Estimated by a model fitted to DFT

When Si_{O}-Si_{Cu} in cuprite (dicopper oxide) is calculated with ML-estimated DFT-HSE06, the binding energy (positive means attraction) for Si_{Cu}′ + Si_{O}^{×} ⇌ (Si_{Cu}–Si_{O})′ is 0.71 eV.